# Neural-network predictions for real and hypothetical materials (not first-principles results)

Within ML-r2SCAN+rVV10, Fm-3m Rh(111) on Fm-3m Pt(111), fit 2 (remark: this method failed a lab check) is found to have a separation work of 4.68 J m⁻². P4/nmm PrOI(001) on P-62m TaN(11-20), fit 4 was studied in ML-r2SCAN+rVV10 (remark: this method failed a lab check), where its separation work equals 0.26 J m⁻². Within ML-r2SCAN+rVV10, zinc selenide (110) (F4̄3m)/zinc carbonate (101̄4) (R3̄c) (remark: this method failed a lab check) is found to have a separation work of 0.43 J m⁻². Within ML-r2SCAN+rVV10, tungsten carbide (101̄0) (P6̄m2)/platinum diphosphide (100) (Pa3̄) (remark: this method failed a lab check) is found to have a separation work of 2.95 J m⁻². Fd-3m Pd13Te3(100) on Fm-3m Xe(100), fit 2 was studied in ML-r2SCAN+rVV10 (remark: this method failed a lab check), where its separation work equals 0.29 J m⁻². Within ML-r2SCAN+rVV10, chromium aluminum carbide (0001) (P6₃/mmc)/silver hexafluoroantimonate (100) (Ia3̄), fit 2 (remark: this method failed a lab check) is found to have a separation work of 2.55 J m⁻². P-4m2 Si3Ge(110) [diamond structure (100)] on P42/mnm SnO2(100), fit 3 was studied in ML-r2SCAN+rVV10 (remark: this method failed a lab check), where its separation work equals 2.19 J m⁻². dicalcium germanide (100) (Pnma)/gallium arsenide (100) (F4̄3m) was studied in ML-r2SCAN+rVV10 (remark: this method failed a lab check), where its separation work equals 1.62 J m⁻². Im-3m Fe(110) on Pmc21 AlGaN2(100) [wurtzite (11-20)] was studied in ML-r2SCAN+rVV10 (remark: this method failed a lab check), where its separation work equals 2.65 J m⁻². Within ML-r2SCAN+rVV10, Ti₂InN(0001) (P6₃/mmc)/yttrium fluoride (010) (Pnma) (remark: this method failed a lab check) is found to have a separation work of 0.87 J m⁻². Fm-3m NbC(100) on I4/mcm CuAl2(110) was studied in ML-r2SCAN+rVV10 (remark: this method failed a lab check), where its separation work equals 1.87 J m⁻². Within ML-r2SCAN+rVV10, pentamolybdenum trisilicide (101) (I4/mcm)/copper indium diselenide (101) (I4̄2d) (remark: this method failed a lab check) is found to have a separation work of 2.14 J m⁻². copper scandium oxide (101̄0) (P6₃/mmc)/digallium pentatelluride (101) (I4/m) was studied in ML-r2SCAN+rVV10 (remark: this method failed a lab check), where its separation work equals 0.61 J m⁻². Within ML-r2SCAN+rVV10, Fm-3m ThP(100) on I-43m Ca4Al6O13(100) (remark: this method failed a lab check) is found to have a separation work of 0.96 J m⁻². Within ML-r2SCAN+rVV10, hafnium(101̄0) (P6₃/mmc)/iron palladium (001) (P4/mmm) (remark: this method failed a lab check) is found to have a separation work of 4.59 J m⁻². Within ML-r2SCAN+rVV10, zirconium(101̄1) (P6₃/mmc)/silver metagermanate (001) (P2₁2₁2₁) (remark: this method failed a lab check) is found to have a separation work of 4.92 J m⁻². germanium(110) (Fd3̄m)/zinc telluride (100) (F4̄3m) was studied in ML-r2SCAN+rVV10 (remark: this method failed a lab check), where its separation work equals 0.96 J m⁻². sodium chloride (100) (Fm3̄m)/AlGaN₂(100) (Pmc2₁) [wurtzite (11-20)], fit 2 was studied in ML-r2SCAN+rVV10 (remark: this method failed a lab check), where its separation work equals 0.85 J m⁻². P63/mmc Sc2O2S(0001) on Fd-3m C(111) was studied in ML-r2SCAN+rVV10 (remark: this method failed a lab check), where its separation work equals 2.58 J m⁻². CuPN₂(101) (I4̄2d)/scandium nitride (100) (Fm3̄m) was studied in ML-r2SCAN+rVV10 (remark: this method failed a lab check), where its separation work equals 1.79 J m⁻². Within ML-r2SCAN+rVV10, tin dioxide (100) (P4₂/mnm)/yttrium monosilicide (010) (Cmcm) (remark: this method failed a lab check) is found to have a separation work of 2.88 J m⁻². iron platinum (001) (P4/mmm)/ditungsten boride (101) (I4/mcm), fit 2 was studied in ML-r2SCAN+rVV10 (remark: this method failed a lab check), where its separation work equals 5.22 J m⁻². C2221 Y3TaO7(110) on I41/amd ScVO4(101) was studied in ML-r2SCAN+rVV10 (remark: this method failed a lab check), where its separation work equals 1.63 J m⁻². Within ML-r2SCAN+rVV10, gallium fluoride (101̄4) (R3̄c)/YAg(111) (Pm3̄m) (remark: this method failed a lab check) is found to have a separation work of 2.97 J m⁻². R-3m As(0001) on Pm-3m ThRh3(100) was studied in ML-r2SCAN+rVV10 (remark: this method failed a lab check), where its separation work equals 3.30 J m⁻². P42/mnm TaO2(101) on Fm-3m Cu(110), fit 3 was studied in ML-r2SCAN+rVV10 (remark: this method failed a lab check), where its separation work equals 1.72 J m⁻². Within ML-r2SCAN+rVV10, Pt₂Te₃(0001) (R3̄m)/copper(100) (Fm3̄m), fit 4 (remark: this method failed a lab check) is found to have a separation work of 1.40 J m⁻². magnesium aluminate (110) (Fd3̄m)/molybdenum ditelluride (0001) (P6₃/mmc) was studied in ML-r2SCAN+rVV10 (remark: this method failed a lab check), where its separation work equals 0.36 J m⁻². bismuth indate (010) (Pna2₁)/gadolinium oxide (110) (Ia3̄) was studied in ML-r2SCAN+rVV10 (remark: this method failed a lab check), where its separation work equals 1.68 J m⁻². Within ML-r2SCAN+rVV10, C2/m Al2O3(100) on P42/mmc PtS(101) (remark: this method failed a lab check) is found to have a separation work of 0.53 J m⁻². CdZnTe₂(100) (P4̄m2) [zincblende (110)]/lithium niobite (0001) (P6₃/mmc) was studied in ML-r2SCAN+rVV10 (remark: this method failed a lab check), where its separation work equals 0.48 J m⁻². Fd-3m Ge(110) on P4/mbm Mo3B2(100) was studied in ML-r2SCAN+rVV10 (remark: this method failed a lab check), where its separation work equals 3.53 J m⁻².